Values estimated by a neural network for materials that may not exist (not calculations):

ML-r2SCAN on a learned potential's paths run on AuZnSb in F-43m, Zn migration by the vacancy mechanism, path: the easiest finished: migration barrier = 0.71 eV